Machine-learning estimates, not calculations

We ran ML-predicted HSE06 on a complex of La on the Al site and a K interstitial defect in aluminium nitride (AlN) (remark: shallow levels aren't counted) and found that its transition level above valence band (+1/-1) is 5.35 eV.
When a complex of Ca on the Si site and I on the O site in alpha-quartz silicon(IV) oxide is calculated with surrogate HSE06 (remark: shallow levels aren't counted), the transition level above valence band (+3/+2) is 0.94 eV.